ML-DFT (r2SCAN) predicts that tetragonal Ba-Bi-Ga compound Ba5BiGa2 in I4/mcm has an elastic constant (C11) of 41 GPa.
ML-DFT (r2SCAN) gives tetragonal CaAu2Ge2 (calcium gold germanide) in P4/nmm an elastic constant (C11) of 106 GPa.
ML-r2SCAN+rVV10 gives orthorhombic Li7BiS2 (lithium bismuth sulfide) in Immm an elastic constant (C11) of 77 GPa.
ML-DFT (r2SCAN) predicts that tetragonal Y-Ti-Ir compound YTi4Ir5 in P4/mmm has an elastic constant (C11) of 340 GPa.
ML-DFT (r2SCAN) gives Mg4P6Pd11 in C2/m an elastic constant (C11) of 188 GPa.
ML-r2SCAN+rVV10 predicts that La3PbI3 in I4132 has an elastic constant (C11) of 73 GPa.
ML-DFT (r2SCAN) predicts that triclinic Cs3RbV2O7 (cesium rubidium vanadium oxide) in P-1 has an elastic constant (C11) of 47 GPa.
ML-DFT (r2SCAN) predicts that orthorhombic Nb-In-Sn compound NbInSn in Ama2 has an elastic constant (C11) of 178 GPa.
ML-DFT (r2SCAN) predicts that hexagonal Cu5Nd3Ge (copper neodymium germanide) in P63/mcm has an elastic constant (C11) of 119 GPa.
ML-DFT (r2SCAN) gives Fe3Cr4Ge in P4/mmm an elastic constant (C11) of 233 GPa.
ML-DFT (r2SCAN) gives tetragonal LaSi2Ge2 in P4/nmm an elastic constant (C11) of 115 GPa.
ML-r2SCAN+U gives triclinic MoP4O12 in P-1 an elastic constant (C11) of 81 GPa.
ML-r2SCAN+U gives triclinic CuNiAlBr6 (copper nickel aluminum bromide) in P1 an elastic constant (C11) of 35 GPa.
ML-DFT (r2SCAN) gives hexagonal CaLaNi2P2 (calcium lanthanum nickel phosphide) in P63/mmc an elastic constant (C11) of 193 GPa.
ML-DFT (r2SCAN) predicts that orthorhombic GaRaF5 (gallium radium fluoride) in Immm has an elastic constant (C11) of 126 GPa.
ML-DFT (r2SCAN) predicts that ScCoF6 in Fm-3m has an elastic constant (C11) of 293 GPa.
ML-DFT (r2SCAN) gives monoclinic La-Rh-Ga compound LaRh2Ga2 in P21/c an elastic constant (C11) of 151 GPa.
ML-DFT (r2SCAN) gives trigonal Au4HgAl3La2Ca6 in P3m1 an elastic constant (C11) of 77 GPa.
ML-r2SCAN+rVV10 gives BaLiSnSe3 in P21/m an elastic constant (C11) of 56 GPa.
ML-r2SCAN+rVV10 gives cubic SnCoGa3Sm8Ca2 in Fm-3m an elastic constant (C11) of 84 GPa.
ML-r2SCAN+rVV10 gives C12H8Ag2FeN8 in C2/c an elastic constant (C11) of 47 GPa.
ML-r2SCAN+rVV10 and r2SCAN predicts that LuAu2ScSe4 in P21/c has an elastic constant (C11) of 76 GPa.
ML-DFT (r2SCAN) gives MgTi3Al24 in Immm an elastic constant (C11) of 181 GPa.
ML-DFT (r2SCAN) predicts that tetragonal Sr-Ca-Cu compound SrCa4Cu5 in P4/mmm has an elastic constant (C11) of 67 GPa.
ML-DFT (r2SCAN) gives hexagonal GaNbP (gallium niobium phosphide) in P-62m an elastic constant (C11) of 259 GPa.
ML-DFT (r2SCAN) gives cubic Eu-Cu compound EuCu in Pm-3m an elastic constant (C11) of 70 GPa.
ML-DFT (r2SCAN) predicts that orthorhombic Y-Ti-Al compound YTiAl2 in Pmmm has an elastic constant (C11) of 131 GPa.
ML-DFT (r2SCAN) gives tetragonal Mo-Mn compound Mo3Mn in P4/mmm an elastic constant (C11) of 369 GPa.
ML-DFT (r2SCAN) gives orthorhombic NiSbTe in Pmn21 an elastic constant (C11) of 141 GPa.
ML-r2SCAN+rVV10 gives orthorhombic Bi2SnO5 (bismuth tin oxide) in Ibca an elastic constant (C11) of 192 GPa.
ML-DFT (r2SCAN) predicts that Ta3Ti2GeO12 in P21/m has an elastic constant (C11) of 259 GPa.
ML-DFT (r2SCAN) gives Cu8Ag3Pd3Au4 in C2/m an elastic constant (C11) of 214 GPa.